Estimates for ideal, clean interfaces

surrogate r2SCAN+rVV10 predicts that cubic MgAu (100) grown on monoclinic Y$_2$Si$_2$O$_7$ (010) (remark: this method failed a lab check: work of separation) has a work of separation of 1.4 J/m².
surrogate r2SCAN+rVV10 predicts that the orthorhombic perovskite-type LaInO$_3$ (010)/Al (111) interface (remark: this method failed a lab check: a work of adhesion's change between two substrates) has a work of separation of 2.7 J/m².
surrogate r2SCAN+rVV10 gives tetragonal MoSi$_2$ (110) grown on triclinic Bi$_4$O$_7$ (010) (remark: this method failed a lab check: work of separation) a work of separation of 1.1 J/m².
surrogate r2SCAN+rVV10 predicts that cubic SiGe (110) grown on cubic RuSi (110) has a work of separation of 2.8 J/m².
surrogate r2SCAN+rVV10 gives Pm-3m Ti3AlC(111) on P63/mmc Hf3Al3C5(0001) a work of separation of 3.3 J/m².
surrogate r2SCAN+rVV10 predicts that hexagonal ScB$_2$ (0001) grown on hexagonal MoTe$_2$ (0001) (remark: this method failed a lab check: work of separation) has a work of separation of 1.5 J/m².
surrogate r2SCAN+rVV10 predicts that hexagonal Mg (0001) grown on trigonal Ta$_2$C (01$\bar{1}$1) has a work of separation of 2.6 J/m².
surrogate r2SCAN+rVV10 predicts that Li(110) on LaInO3(001) (orthorhombic perovskite structure) (remark: this method failed a lab check: a work of adhesion's change between two substrates) has a work of separation of 2.8 J/m².